Estimates for ideal, clean interfaces

compound & theory & remark & work of separation [J/m²] \\
\hline
Pbcn V2C(111) on I4/mcm Mo5Si3(110) & ML-r2SCAN+rVV10 & - & 4.4 \\
tantalum(110)/Re-terminated rhenium diboride (0001) stack & ML-r2SCAN+rVV10 & this method has passed no lab check, and failed one on pairs that react & 5.9 \\
tetragonal germanium dioxide (101)/calcium dialuminate (100) junction & ML-r2SCAN+rVV10 & - & 1 \\
Fm-3m NaBr(100) on Pm-3m TlCl(110) & ML-r2SCAN+rVV10 & - & 0.3 \\
LaPt$_{2}$(110)/K$_{2}$Pt(110) junction & ML-r2SCAN+rVV10 & this method failed a lab check: work of separation & 1.5 \\
Pm-3m SmRh(100) on I41md NbAs(101) & ML-r2SCAN+rVV10 & - & 3.7 \\
niobium-germanium(111)/niobium diantimonide (10$\bar{1}$) junction & ML-r2SCAN+rVV10 & - & 2.5 \\
manganese aluminum (201)/tantalum(100) junction & ML-r2SCAN+rVV10 & - & 3.9 \\
copper(111)/TiW(100) [bcc (100)] junction & ML-r2SCAN+rVV10 & - & 3.4 \\
Pm-3m TlBr(110) on P-3m1 BaMg2As2(0001) & ML-r2SCAN+rVV10 & - & 0.7 \\
I4/mmm Y2BiO2(101) on Cmcm NbB(111) & ML-r2SCAN+rVV10 & - & 1.9 \\
nickel monosilicide (001)/ScPt$_{3}$(110) junction & ML-r2SCAN+rVV10 & - & 4.3 \\